Machine-learning estimates, not calculations

SrPd2(100) [Fd-3m]/Ba2ZnO3(001) [C2/c] interface
functional: surrogate r2SCAN+rVV10
remark: this method failed a lab check: work of separation
work of separation: 1.34 J/m²

NbGe2(10-10) [P6_222]/PtAl(100) [P2_13] interface
functional: surrogate r2SCAN+rVV10
work of separation: 2.44 J/m²